- Ga3 Li4 Ni15 O23 [I-4]: ML-r2SCAN+U distance to the next valence band of its spin 0.05 eV
- H32 N22 Ti12 Y2 [P-1]: ML-r2SCAN+rVV10 shifted to the HSE06 gap efficiency of an ideal solar cell 0.5 μm thick by direct absorption 18 %